Estimates from a network trained on simulations for materials that may not exist (not simulated directly)

Within ML-r2SCAN, Tl₂Sr₂O₅ in P2₁/m is found to have a distance to the next conduction band of 1.03 eV. Within ML-r2SCAN+rVV10, Rb2SnAs2O6 in R-3 is found to have a vibrational free energy (50 K) of 57.2 meV/atom. Within ML-r2SCAN+U, Cs₂MnSbO₄H₃ in P2₁/c is found to have an elastic constant (C66) of 12.1 GPa. GaIr₂Pd₆ in Immm was studied in ML-r2SCAN, where its lowest plasma frequency equals 3.29 eV.